| Formula | Symmetry | Functional | ε(0) |
|---|---|---|---|
| orthorhombic KNa3P4O12·4H2O | Imm2, No. 44 | ML-DFT (r2SCAN) | 5.2 |